Estimates for ideal, clean interfaces

film of lanthanum monosulfide (100) on indium disilicate (010); ML-estimated r2SCAN+rVV10 (remark: this method failed a lab check: work of separation); work of separation 2.44 J/m²
film of lead zirconate (001) on uranium trioxide (100); ML-estimated r2SCAN+rVV10; work of separation 1.31 J/m²